Rough figures, taken from calculations and perturbed at random

Q: What does approximate HSE06 give for the Sr–Ti complex (Sr_{Hf}–Ti_{Hf}) in hafnium oxide (Pca2_1) (remark: the host may rearrange around Sr_Hf–Ti_Hf(0))?
A: The charge-state transition level (0/2-) referenced to the VBM is 1.61 eV.

Q: What does approximate HSE06 give for Mg on Al's site next to a vacancy of O in α-Al2O3 (R-3c) (remark: at or just beyond a band edge in HSE06)?
A: The charge-state transition level (-/3-) referenced to the VBM is 8.17 eV.